Estimates for ideal, clean interfaces

{"formula": "I4/mmm HfH2(112) on I4/mmm TaNi2(001)", "xc": "surrogate r²SCAN+rVV10", "separation work [J/m²]": 3.58}
{"formula": "MgCu2-type NdPt₂ (111) covered by hexagonal YB₂ (10-11)", "xc": "surrogate r²SCAN+rVV10", "separation work [J/m²]": 3.07}
{"formula": "cubic MgPd (111) covered by orthorhombic WP₂ (111)", "xc": "surrogate r²SCAN+rVV10", "separation work [J/m²]": 2.53}
{"formula": "hexagonal Ru (0001) covered by trigonal Zr₅Te₆ (10-11)", "xc": "surrogate r²SCAN+rVV10", "separation work [J/m²]": 2.17}
{"formula": "cubic perovskite KMgH₃ (110) covered by tetragonal CdSnP₂ (110)", "xc": "surrogate r²SCAN+rVV10", "separation work [J/m²]": 1.02}
{"formula": "trigonal SrMg₂Bi₂ (10-11) covered by cubic Ni₃Ge (111)", "xc": "surrogate r²SCAN+rVV10", "remark": "this method failed a lab check: work of separation", "separation work [J/m²]": 1.46}
{"formula": "CuAu-I-type MnPt (110) covered by hexagonal Pt₂Ge (10-10)", "xc": "surrogate r²SCAN+rVV10", "separation work [J/m²]": 3.41}
{"formula": "Li-terminated γ-LiAlO2-structured LiAlO₂ (101) covered by Ba (110)", "xc": "surrogate r²SCAN+rVV10", "remark": "this method failed a lab check: a work of adhesion's change between two substrates", "ideal work of separation (W_sep) [J/m²]": 0.57}
{"formula": "rhombohedral RbTmO₂ (10-14) covered by ζ-Fe2N-type V₂C (110)", "xc": "surrogate r²SCAN+rVV10", "remark": "this method failed a lab check: work of separation", "separation work [J/m²]": 2.02}
{"formula": "P4/mmm TiAlN2(001) [rock salt (100)] on Pm-3n Mo3Ge(111)", "xc": "surrogate r²SCAN+rVV10", "separation work [J/m²]": 3.29}
{"formula": "cubic CoSi (100) covered by hexagonal NbN (10-10)", "xc": "surrogate r²SCAN+rVV10", "separation work [J/m²]": 1.92}
{"formula": "antifluorite Ir₂P (111) covered by B2 NdCd (110)", "xc": "surrogate r²SCAN+rVV10", "separation work [J/m²]": 3.29}
{"formula": "Cmcm LaRh(010) on I4/mcm Ta2Si(211)", "xc": "surrogate r²SCAN+rVV10", "separation work [J/m²]": 2.54}
{"formula": "orthorhombic VB (010) covered by face-centered cubic Al (110)", "xc": "surrogate r²SCAN+rVV10", "separation work [J/m²]": 4.03}
{"formula": "orthorhombic Ba₂ZnAs₂ (010) covered by α-V₃S (110)", "xc": "surrogate r²SCAN+rVV10", "remark": "this method failed a lab check: work of separation", "separation work [J/m²]": 1}
{"formula": "hexagonal MoTe₂ (0001) covered by hexagonal WN (0001)", "xc": "surrogate r²SCAN+rVV10", "remark": "this method failed a lab check: work of separation", "separation work [J/m²]": 1.72}
{"formula": "tetragonal AlInP₂ (001) [zincblende (100)] covered by rhombohedral Ba₂NF (10-14)", "xc": "surrogate r²SCAN+rVV10", "separation work [J/m²]": 1.3}
{"formula": "post-perovskite CaPtO₃ (001) covered by cubic perovskite RbCaF₃ (100)", "xc": "surrogate r²SCAN+rVV10", "separation work [J/m²]": 1.16}
{"formula": "cubic LaCd (100) covered by cubic ScSb (100)", "xc": "surrogate r²SCAN+rVV10", "separation work [J/m²]": 1.56}
{"formula": "Pm-3m TbZn(100) on I4/mcm W2B(101)", "xc": "surrogate r²SCAN+rVV10", "separation work [J/m²]": 4.08}
{"formula": "Pnma Fe3C(110) on P6/mmm YCu5(11-21)", "xc": "surrogate r²SCAN+rVV10", "separation work [J/m²]": 3.24}
{"formula": "P42/n Nb3Si(100) on P41212 SiO2(100)", "xc": "surrogate r²SCAN+rVV10", "remark": "this method failed a lab check: work of separation", "separation work [J/m²]": 2.64}
{"formula": "Pnma FeB(001) on Fm-3m NiSi2(110)", "xc": "surrogate r²SCAN+rVV10", "separation work [J/m²]": 2.77}
{"formula": "hexagonal Sm (0001) covered by cubic HfRu (111)", "xc": "surrogate r²SCAN+rVV10", "separation work [J/m²]": 3.76}
{"formula": "P4/nmm LaCuOSe(100) on F-43m CdS(110)", "xc": "surrogate r²SCAN+rVV10", "separation work [J/m²]": 0.66}
{"formula": "C40-structured TaSi₂ (11−21) covered by Hf (0001)", "xc": "surrogate r²SCAN+rVV10", "remark": "this method has passed no lab check, and failed one on pairs that react", "ideal work of separation (W_sep) [J/m²]": 4.46}
{"formula": "Im-3m Mo(111) on Pm-3m NiAl(111)", "xc": "surrogate r²SCAN+rVV10", "separation work [J/m²]": 3.96}
{"formula": "cubic RuAl (111) covered by MgCu2-type ScNi₂ (111)", "xc": "surrogate r²SCAN+rVV10", "separation work [J/m²]": 4.46}
{"formula": "cubic BaZrO₃ (100) covered by tetragonal Zr₉S₂ (001)", "xc": "surrogate r²SCAN+rVV10", "remark": "this method failed a lab check: work of separation", "separation work [J/m²]": 2.09}
{"formula": "Sn(100) on B2O3(01−11) (trigonal boria structure)", "xc": "surrogate r²SCAN+rVV10", "remark": "this method failed a lab check: a work of adhesion's change between two substrates", "ideal work of separation (W_sep) [J/m²]": 0.25}
{"formula": "hexagonal YCu₅ (10-10) covered by tetragonal Nb₃Si₂ (100)", "xc": "surrogate r²SCAN+rVV10", "separation work [J/m²]": 3.25}
{"formula": "hexagonal Li₃P (10-10) covered by rhombohedral SbI₃ (01-12)", "xc": "surrogate r²SCAN+rVV10", "separation work [J/m²]": 0.87}